Rough figures, taken from calculations and perturbed at random

Crystal & Case & Functional & Remark & Result \\
\hline
θ-Al2O3 & Hf_Al-V_Al complex & approximate HSE06 & - & transition level above valence band (0/-1) 1.65 eV \\
monoclinic ZrO2 & complex of C substituting for O and Sr at a site normally held by Zr at nearest-neighbour separation & approximate HSE06 & C_O–Sr_Zr(+4) is lower with its parts further apart; the host may rearrange around C_O–Sr_Zr(+4); C_O–Sr_Zr(+4) may not be converged & +4/+2 level relative to the VBM 2.5 eV \\